Estimates for ideal, clean interfaces

Q: What does ML-estimated r²SCAN+rVV10 give for orthorhombic Ag3Sn (001) on palmierite-type Ba3V2O8 (0001) (remark: this method failed a lab check: work of separation)?
A: The W_sep is 0.55 J m-2.

Task: estimate the ML-estimated r²SCAN+rVV10 result for CrB-type NiB (111) on tetragonal Bi2O2Te (101) (remark: this method failed a lab check: work of separation).
Answer: W_sep 0.99 J m-2

Q: What does ML-estimated r²SCAN+rVV10 give for orthorhombic ZrPtGe (100) on orthorhombic SrNbO3 (010)?
A: The W_sep is 2.99 J m-2.

Task: estimate the ML-estimated r²SCAN+rVV10 result for Co(0001) on B-ended ScB2(11−21) (aluminium diboride structure) (remark: this method has passed no lab check, and failed one on pairs that react).
Answer: W_sep 4.62 J m-2

Q: What does ML-estimated r²SCAN+rVV10 give for ε-TaN-type TaN (10−11) with a Nb (110) overlayer (remark: this method has passed no lab check, and failed one on pairs that react)?
A: The W_sep is 4.09 J m-2.

Q: What does ML-estimated r²SCAN+rVV10 give for Pm-3n W(100) on P4/nmm HfSiS(001)?
A: The W_sep is 2.53 J m-2.

Task: estimate the ML-estimated r²SCAN+rVV10 result for α-V3S (101) on rhombohedral Al2O3 (01-12) (remark: this method failed a lab check: work of separation).
Answer: W_sep 1.96 J m-2

Task: estimate the ML-estimated r²SCAN+rVV10 result for trigonal CaI2 (0001) on hexagonal ZnS (0001)B.
Answer: W_sep 0.21 J m-2

Task: estimate the ML-estimated r²SCAN+rVV10 result for R-3m AgScO2(01-12) on Pm-3m KZnF3(100).
Answer: W_sep 0.98 J m-2

Task: estimate the ML-estimated r²SCAN+rVV10 result for cubic LaS (100) on hexagonal BN (0001) (remark: this method failed a lab check: work of separation).
Answer: W_sep 0.42 J m-2

Q: What does ML-estimated r²SCAN+rVV10 give for Pm-3m HoMg(110) on Pm-3m Fe4N(110)?
A: The W_sep is 3.62 J m-2.

Task: estimate the ML-estimated r²SCAN+rVV10 result for hexagonal TiB2 (0001) on cubic TbNiSb (100) (remark: this method failed a lab check: work of separation).
Answer: W_sep 3.29 J m-2